- GeO2–Y2O3 glass (85.7 mol% GeO2, 14.3 mol% Y2O3): ML-r2SCAN (remark: a learned potential made the glass) formation energy per atom -2.46 eV/atom
- Ga9Sb8Se83 glass (at.%): ML-r2SCAN+D3 (remark: a learned potential made the glass) formation energy per atom -0.09 eV/atom
- Ge53Te12Se35 glass (at.%): ML-r2SCAN+D3 (remark: a learned potential made the glass) formation energy per atom -0.05 eV/atom
- Ga42S58 glass (at.%): ML-r2SCAN+D3 (remark: a learned potential made the glass) formation energy per atom -0.78 eV/atom
- As16S84 glass (at.%): ML-r2SCAN+D3 (remark: a learned potential made the glass) formation energy per atom 0.02 eV/atom
- Si0.49Y0.45Al0.06O1.45N0.2 glass: ML-r2SCAN (remark: a learned potential made the glass) formation energy per atom -3.10 eV/atom
- amorphous Al49La23Y18Si10 oxide: ML-r2SCAN (remark: a learned potential made the glass) formation energy per atom -3.39 eV/atom
- Si0.83Sc0.17O1.54N0.25 glass: ML-r2SCAN (remark: a learned potential made the glass) formation energy per atom -2.72 eV/atom
- Si0.53Y0.28Al0.19O0.88N0.59 glass: ML-r2SCAN (remark: a learned potential made the glass) formation energy per atom -2.42 eV/atom
- Si0.5Al0.5O0.88N0.58 glass: ML-r2SCAN (remark: a learned potential made the glass) formation energy per atom -2.20 eV/atom
- SiO2–Sc2O3–Nb2O5 glass (76.5 mol% SiO2, 19.1 mol% Sc2O3, 4.3 mol% Nb2O5): ML-r2SCAN (remark: a learned potential made the glass) formation energy per atom -3.11 eV/atom
- Al2O3–MgO–Sc2O3 glass (32.7 mol% Al2O3, 63.9 mol% MgO, 3.4 mol% Sc2O3): ML-r2SCAN (remark: a learned potential made the glass) formation energy per atom -3.02 eV/atom